- ScGa on c-BN(001): ML-r2SCAN interface energy per unit area 2.09 J m-2
- GdSi on F-terminated diamond(001): ML-r2SCAN interface energy per unit area -2.86 J m-2
- film of La5Si3 on 4H-SiC(0001): ML-r2SCAN interface energy per unit area 1.51 J m-2
- film of Au3In on Ge(100): ML-r2SCAN interface energy per unit area 0.46 J m-2
- film of NiSb2 on GaSb(110): ML-r2SCAN interface energy per unit area 0.72 J m-2
- film of Mo2B on Si(110): ML-r2SCAN interface energy per unit area 1.16 J m-2
- film of Ta3B4 on ZnO(0001): ML-r2SCAN interface energy per unit area -0.79 J m-2
- TiRu on diamond(110): ML-r2SCAN interface energy per unit area 3.73 J m-2